| crystal | symmetry | method | result |
|---|---|---|---|
| FeCrRbSO$_8$ | Cc, No. 9 | ML-r2SCAN+U shifted to the HSE06 gap | energy at which direct absorption first reaches 10 per micrometre 3.11 eV |
| Na$_2$SiP$_2$O$_8$ | P$\bar{3}$, No. 147 | ML-r2SCAN meta-GGA | Debye temperature from the mean phonon frequency 979 K |